Estimates from a network trained on simulations for known or invented materials (not first-principles results)

ML-r2SCAN with HSE06 band edges run on t-ZrO₂, H at an interstitial site (remark: further charges may be stable) finished: (+/0) thermodynamic transition level above the valence band edge = 4.34 eV
ML-DD-RSH-CAM run on Yb2Si5N8 (Pmn21), interstitial Yb (remark: further charges may be stable) finished: (+/0) thermodynamic transition level above the valence band edge = 3.43 eV
ML-HSE run on Cd4BeO5 (P21), Mn on Cd's site (remark: further charges may be stable) finished: (+/0) thermodynamic transition level above the valence band edge = 1.08 eV
ML-HSE run on CdZn₃S₄ (P4̄3m), S antisite on the Zn site (remark: further charges may be stable) finished: (+/0) thermodynamic transition level above the valence band edge = 0.75 eV
ML-HSE run on Al₆Ge₅ (R3̄c), Sb atom occupying a Ge lattice site (remark: further charges may be stable) finished: (+/0) thermodynamic transition level above the valence band edge = 0.83 eV
ML-r2SCAN with HSE06 band edges run on Zn3Se2S (Cc), Gd on Zn's site (remark: further charges may be stable; 4f levels left out) finished: (+/0) thermodynamic transition level above the valence band edge = 2.66 eV
ML-HSE run on CdZn₃Se₄ (P4̄3m), Ce atom occupying a Zn lattice site (remark: further charges may be stable) finished: (+/0) thermodynamic transition level above the valence band edge = 2.13 eV
ML-r2SCAN with HSE06 band edges run on monoclinic SrNb₂O₆, H at an interstitial site (remark: further charges may be stable) finished: (+/0) thermodynamic transition level above the valence band edge = 4.13 eV
ML-r2SCAN with HSE06 band edges run on C₃H₃BrN₂ (P2₁/c), Mg atom occupying a N lattice site (remark: further charges may be stable) finished: (+/0) thermodynamic transition level above the valence band edge = 2.32 eV
ML-r2SCAN+rVV10 with HSE06 band edges run on CsGaSb₂ (C2/c), Cs vacancy (remark: further charges may be stable) finished: (+/0) thermodynamic transition level above the valence band edge = 0.01 eV
ML-r2SCAN with HSE06 band edges run on CsNbWN₄ (R3̄m), N vacancy (remark: further charges may be stable) finished: (+/0) thermodynamic transition level above the valence band edge = 2.16 eV
ML-HSE run on CaZn₃S₄ (I4̄2m), S self-interstitial (remark: further charges may be stable) finished: (+/0) thermodynamic transition level above the valence band edge = 0.50 eV
ML-r2SCAN with HSE06 band edges run on Al17O21N3 (P1), Au on Al's site (remark: further charges may be stable) finished: (+/0) thermodynamic transition level above the valence band edge = 1.04 eV
ML-HSE run on Al(IO₃)₃ (P6₃), Ti atom occupying an O lattice site (remark: further charges may be stable) finished: (+/0) thermodynamic transition level above the valence band edge = 3.05 eV
ML-HSE run on Cs2BaV2O7 (R-3m), Si on V's site (remark: further charges may be stable) finished: (+/0) thermodynamic transition level above the valence band edge = 0.82 eV
ML-HSE run on Cu2ZnSnS4 (I-4), Zn on Cu's site (remark: further charges may be stable) finished: (+/0) thermodynamic transition level above the valence band edge = 1.29 eV